Approximate values: calculated results with some random noise added.

This section concerns K migration by the interstitial mechanism in CdTe (F-43m, zinc-blende, charge +1), whose migration barrier (in all three dimensions) in approximate HSE06 is about 1.20 eV.
Note that the approximate HSE06 transition level above valence band (+1/0) for the Ag_Zn defect in B4 zinc oxide is 0.05 eV.
Our approximate r2SCAN estimate of the segregation energy per defect for a Σ3 (112) twin boundary in molybdenum with sulfur replacing the host atom at one spacious site per 2 boundary unit cells is -1.1 eV.
For a system consisting of a bilayer with PtSeTe on top of PtSTe, the approximate r2SCAN+rVV10 with HSE06 band edges electron barrier from the lower sheet into the upper is 0.4 eV.
Based on approximate r2SCAN, the lowest energy found relative to the nearest pair (charge -2, 4.09 Å apart) for Al on Zr's site next to N on O's site in HfZrO4 (Pc, an ordered alloy) is estimated at -0.25 eV.
Note on the junction between KSb0.75Nb0.25O3 and YInO3 (substrate: YInO3(001)): hole barrier from the first layer into the second with approximate dielectric-dependent hybrid+SOC is -0.60 eV.
Here the partition energy (inside GaP less inside Si) for Na as an interstitial at the interface of GaP on Si(001) (1.69×10¹⁴ per cm²) is given by approximate r2SCAN as 0.3 eV.
